At the ML-r2SCAN meta-GGA level, Ca$_{9}$TePt$_{8}$Pb$_{2}$O$_{28}$ (space group P$\bar{3}$) (remark: without LO-TO splitting) shows a maximum zone-center phonon frequency (no LO-TO splitting) of 667 1/cm.

At the ML-r2SCAN meta-GGA level, AgScW$_{2}$O$_{8}$ (space group P2/c) shows a hole effective mass m$_{h}$* of 3.8 m₀.

At the ML-r2SCAN+rVV10 level, ordered Te$_{1.3125}$Se$_{0.1875}$S$_{1.5}$As$_{2}$ (space group P6$_{3}$mc) shows a hole effective mass m$_{h}$* of 0.98 m₀.

At the ML-r2SCAN meta-GGA level, Ti$_{3}$In$_{5}$Fe$_{2}$Ru$_{6}$W$_{4}$ (space group Cm) shows an estimated electronic band gap of 0.00 eV.

At the ML-r2SCAN+rVV10 with HSE06 band edges level, the NiTe$_{2}$/1L PbI$_{2}$ contact (remark: this method failed a lab check) shows a Φ$_{Bn}$ of 0.36 eV.

According to ML-HSE06+SOC, the GaAs/Si heterojunction grown on ZnSe$_{0.5}$Te$_{0.5}$(110) (remark: this method failed a lab check) has a VBO (GaAs relative to Si) of 0.05 eV.

According to ML-r2SCAN+rVV10, P-3m1 NiTe2(0001) on P-4m2 AlInAs2(100) [zincblende (110)] (remark: this method failed a lab check) has a separation work of 0.44 J m-2.

At the ML-r2SCAN+rVV10 level, Sr$_{6}$La$_{2}$Bi$_{3}$At$_{6}$Au$_{3}$ (space group P$\bar{1}$) (remark: without LO-TO splitting) shows a maximum zone-center phonon frequency (no LO-TO splitting) of 151 1/cm.

According to ML-r2SCAN meta-GGA, the (010) face of TbFe₆Ge₆ (space group Cmcm) has a work function of 4.17 eV.

At the ML-HSE06+SOC level, the InP/Cd$_{0.25}$Mg$_{0.75}$S$_{0.6875}$Te$_{0.3125}$ heterojunction grown on InP(001) (remark: this method failed a lab check) shows a CBO (Cd$_{0.25}$Mg$_{0.75}$S$_{0.6875}$Te$_{0.3125}$ relative to InP) of 0.61 eV.

According to ML-r2SCAN+rVV10, a hexagonal Cd(10$\bar{1}$1)/tetragonal BaMoO$_{4}$(001) stack (remark: this method failed a lab check) has a separation work of 0.44 J m-2.

According to ML-r2SCAN meta-GGA, Sr$_{2}$InSbO$_{6}$ (space group P2$_{1}$/c) (at a temperature of 300 K) has a lattice thermal conductivity κ$_{l}$ in the absence of isotopic disorder of 3.6 W/(m K).